ML-r2SCAN+rVV10 with HSE06 band edges predicts that Sr (111) in contact with B-type pentoxide-structured Nb2O5 (111) has an electron barrier of 0.3 eV.